Estimates, from a fitted model

Columns: ML-estimated band gap E_g [electron-volts]; ML-estimated formation enthalpy per atom [eV/atom]
HAs4BiO12 (space group P-1): 3.7 -1.35
V₀.₉₅Cr₀.₀₅O₂: 0.72 -2.48
InAgS₂O₈: 4.2 -1.50
EuV₀.₇₅Nb₀.₂₅O₄: 3.4 -3.13
TlFe₂S₂.₇Se₀.₃: 0.72 -0.53
ordered Sn₀.₅Ge₀.₅Te₂ (space group Cmc2₁): 0.30 -0.18
SrCs₈S₅: 3.1 -1.42
FeAlNd₂O₆: 2.5 -3.21
MoPb₁.₃Ca₀.₇O₅: 3.8 -2.08
In₂O₀.₀₄Te₃.₉₆Zn: 1.4 -0.46
AuCsSe₄: 1.6 -0.43
KInSe0.1S1.9 (space group C2/c): 3.0 -1.14
Sn2AsS2I3: 1.7 -0.36
Si₀.₉₅Ge₀.₀₅O₂: 8.2 -3.08
Sn₀.₈₅In₀.₁₅Bi₂Te₄: 0.25 -0.26
B0.01Ga0.99As: 1.4 -0.40
Ag₂Ga₂YHSe₅: 1.9 -0.79
Sn₀.₉₄Pb₀.₀₆O₂: 3.6 -1.93
NaY₀.₈Sc₀.₂P₂S₆: 2.7 -1.09
Al₁.₉Ti₀.₁O₃: 5.2 -3.44
Ga₁.₉₈Fe₀.₀₂O₃ (space group C2/m): 4.5 -2.26
Ag₄BrN: 1.1 0.17
Cd₅Ba₃Si₃Se₁₄: 2.7 -1.10
VAgP₂S₈: 1.3 -0.43